Surrogate-model predictions

[ML-predicted r²SCAN+rVV10] Al3Sc (111) on Ti-ended Ti2SC (0001) (211 MAX type) (remark: this method has passed no lab check, and failed one on pairs that react): work of separation = 3.49 J/m²
[ML-predicted r²SCAN+rVV10] film of I41/amd BaCu2O2 (001) on P4/nmm ThOTe (001): work of separation = 0.67 J/m²
[ML-predicted r²SCAN+rVV10] film of P63/mmc Ru (10-10) on I-42m Cu2WS4 (001) (remark: this method failed a lab check: work of separation): work of separation = 1.96 J/m²
[ML-predicted r²SCAN+rVV10] Pnma IrSi(101) on P63/mmc PtSn(10-10): work of separation = 2.17 J/m²
[ML-predicted r²SCAN+rVV10] Pm-3m RbCaF3(110) on Pnma YF3(010): work of separation = 1.05 J/m²
[ML-predicted r²SCAN+rVV10] P63/mmc Ti3Al(10-10) on Pm-3m HoMg(100): work of separation = 2.68 J/m²
[ML-predicted r²SCAN+rVV10] Im-3m Mo(110) on Pmn21 Cu2MgSiSe4(010) (remark: this method failed a lab check: work of separation): work of separation = 1.84 J/m²
[ML-predicted r²SCAN+rVV10] film of Pm-3n Mo3Ge (100) on Fm-3m TaC (100): work of separation = 2.98 J/m²
[ML-predicted r²SCAN+rVV10] Fm-3m NbC(100) on Fd-3m LaMg2(111): work of separation = 2.08 J/m²
[ML-predicted r²SCAN+rVV10] film of P-6m2 LiPd (0001) on R-3m SnSb2Te4 (0001) (remark: this method failed a lab check: work of separation): work of separation = 1.47 J/m²
[ML-predicted r²SCAN+rVV10] film of Pm-3m Pd3Sn (100) on P42/nmc ZrO2 (001) (remark: this method failed a lab check: work of separation): work of separation = 1.26 J/m²
[ML-predicted r²SCAN+rVV10] film of Fm-3m Co2MnGa (100) on Pnma CaZrO3 (010) (remark: this method failed a lab check: work of separation): work of separation = 2.05 J/m²
[ML-predicted r²SCAN+rVV10] film of Cmcm HfGe2 (001) on R-3m Bi2Te3 (0001) (remark: this method failed a lab check: work of separation): work of separation = 0.56 J/m²
[ML-predicted r²SCAN+rVV10] Na (110) on Li3PO4 (110) (lithiophosphate type) (remark: this method failed a lab check: a work of adhesion's change between two substrates): work of separation = 0.37 J/m²
[ML-predicted r²SCAN+rVV10] Cr (110) on Ta2O5 (110) (B-type pentoxide type) (remark: this method failed a lab check: a work of adhesion's change between two substrates): work of separation = 1.61 J/m²
[ML-predicted r²SCAN+rVV10] P4/mmm TiAlN2(110) [rock salt (100)] on Ibam SiSe2(010) (remark: this method failed a lab check: work of separation): work of separation = 0.53 J/m²
[ML-predicted r²SCAN+rVV10] NiAl (110) on CaTiO3 (100) (orthorhombic perovskite type) (remark: this method failed a lab check: a work of adhesion's change between two substrates): work of separation = 1.25 J/m²
[ML-predicted r²SCAN+rVV10] film of P4/nmm TaMoN (001) on I-42d AgInS2 (101) (remark: this method failed a lab check: work of separation): work of separation = 1.24 J/m²
[ML-predicted r²SCAN+rVV10] film of Pm-3m ErMg (100) on Fm-3m NbN (100): work of separation = 2.51 J/m²
[ML-predicted r²SCAN+rVV10] film of Fm-3m Ir (111) on I-42d CuInS2 (101) (remark: this method failed a lab check: work of separation): work of separation = 2 J/m²
[ML-predicted r²SCAN+rVV10] film of Fd-3m Si (100) on F-43m CdS (100): work of separation = 1.88 J/m²
[ML-predicted r²SCAN+rVV10] I-42d CdSnAs2(100) on F-43m CdS(110): work of separation = 0.48 J/m²
[ML-predicted r²SCAN+rVV10] film of C2/c Cu6Sn5 (001) on P21212 Pd7Se4 (010): work of separation = 2.39 J/m²
[ML-predicted r²SCAN+rVV10] I41/amd Sn(110) on I41/amd YSi2(001): work of separation = 1.48 J/m²
[ML-predicted r²SCAN+rVV10] film of Pm-3m CuAu3 (110) on P4/mmm TiAl (101): work of separation = 3.23 J/m²
[ML-predicted r²SCAN+rVV10] Pnma CoB(001) on Pmmm KAuO2(011) (remark: this method failed a lab check: work of separation): work of separation = 1.28 J/m²
[ML-predicted r²SCAN+rVV10] film of Pnma SrGd2O4 (100) on Pnma SrZnO2 (001): work of separation = 1.06 J/m²
[ML-predicted r²SCAN+rVV10] film of Fd-3m TiW (100) [bcc (100)] on Fm-3m Cu (111): work of separation = 3.39 J/m²
[ML-predicted r²SCAN+rVV10] film of Cmcm NiB (010) on Fd-3m LuRh2 (100): work of separation = 3.33 J/m²
[ML-predicted r²SCAN+rVV10] P6/mmm ZrB2(10-11) on Fm-3m HfC(100): work of separation = 2.62 J/m²
[ML-predicted r²SCAN+rVV10] film of I4/m Nb5Te4 (100) on Cc Cu2SiS3 (010) (remark: this method failed a lab check: work of separation): work of separation = 0.59 J/m²
[ML-predicted r²SCAN+rVV10] Al (111) on Nb2O5 (110) (B-type pentoxide type) (remark: this method failed a lab check: a work of adhesion's change between two substrates): work of separation = 1.26 J/m²